Estimates only: a machine-learned model predicted what each named method would give, and no value below is a calculation or measurement. Some random noise has been added.

Here the defect-pair binding energy for Cd substituting for W next to H substituting for S in monolayer WS2 (remark: all defects neutral) is given by surrogate HSE06 as 1.67 eV.
With the surrogate r2SCAN+rVV10 functional, the relaxed interfacial work of separation for the Pd(001)/M′-fergusonite-type YTaO4(010) stack with O at a coverage of 0.86 ML between the layers (remark: this method failed a lab check: a work of adhesion's change between two substrates) works out to 0.18 J/m².
For the relaxed work of separation of Pd(111) on polar orthorhombic hafnia-type ZrO2(210) with Cl at 6.0 atoms per nm² where the two meet (remark: not checked against measurements), surrogate r2SCAN yields about 0.2 J/m2.
Checked the surrogate HSE06 pair binding energy (energy of the isolated neutral defects minus that of the neutral pair) for substitutional Nb next to F on a host lattice site in silicon and got 2.3 eV.
The surrogate HSE06 value of the neutral binding energy (referenced to the two isolated neutral defects, positive if pairing is favoured) for the first-neighbour pair formed by Mn at a site normally held by Si and one H atom in an interstitial position in SiGe is 1.9 eV.
The pair binding strength (energy by which the neutral pair lies below its separate neutral constituents) obtained with surrogate HSE06 for the Te_C substitutional defect adjacent to Bi occupying one C site in 3C-SiC is 0.1 eV.
For a system consisting of the vacancy-dopant cluster Se2V in Si (Fd-3m) after capturing an interstitial Zr atom, the surrogate HSE06 attachment energy (one extra neutral interstitial joining a neutral cluster, positive if bound) is about 2.2 eV.
For the 1NN complex of an interstitial Hf atom with a single Sc atom replacing In in In2O3 (Ia-3), the surrogate HSE06 binding energy (energy released when two neutral defects form a neutral pair) is 0.6 eV.
For reference, the surrogate HSE06 pair dissociation energy (energy needed to split the neutral pair into isolated neutral defects) for a pair of adjacent defects in SiO2 (P3221) comprising Bi substituting for O and one P atom in place of a host Si atom is 4.0 eV.
The relaxed separation work (lower of the values for leaving the impurity on the film or on the substrate) that surrogate r2SCAN assigns to the Ga(010)/ThO2(110) (fluorite structure) stack with Mn at a coverage of 0.50 ML between the layers (remark: not checked against measurements) is 0.5 J/m².
This section concerns a complex of Pd at an interstitial site and the Mn_Zr substitutional defect at nearest-neighbour separation in ZrO2 (P21/c), whose pairing energy (isolated neutral defects minus neutral pair, positive if bound) in surrogate HSE06 is 4.8 eV.
Surrogate HSE06 | SiGe (F-43m) with the Al-on-Si substitution sitting right next to the S-on-Ge substitution | binding energy (energy released when two neutral defects form a neutral pair) | about 1.9 eV
What does surrogate r2SCAN give for the dopant segregation energy of P on a host lattice site where Pt3Sn (relaxed from COD 1523555) meets Ge(001) (remark: an idealized interface)? -1.02 eV.
The surrogate HSE06 functional places the binding energy (energy released when two neutral defects form a neutral pair) for Ag at an interstitial site and S at an interstitial site in adjacent positions in the SiGe lattice at 1.13 eV.
Property: binding energy (cost of moving the two defects far apart, all species neutral); system: the 1NN complex of an extra Mo atom between lattice sites with an interstitial Cr atom in polar orthorhombic HfO2; surrogate HSE06 value: 1.32 eV.
Here the interface segregation energy (lowest-energy interface site minus semiconductor bulk site) for the N interstitial at the plane of contact between TaSi2 (CrSi2 type) and Ge(111) (remark: an idealized interface) is given by surrogate r2SCAN as about -3.2 eV.
Here the work of separation for the Ti(0001)/Ga-ended Ti2GaC(0001) (211 MAX structure) interface after the addition of 1.14 ML of F (remark: not checked against measurements) is given by surrogate r2SCAN as 0.09 J/m².
The predicted relaxed work of separation (cost per unit area of detaching the film, with the impurity on the more favourable face) for NiAl(110) on anti-rutile-type Ti2N(110) with S at 6.3 atoms per nm² where the two meet (remark: not checked against measurements), using surrogate r2SCAN, is 0.5 J/m2.
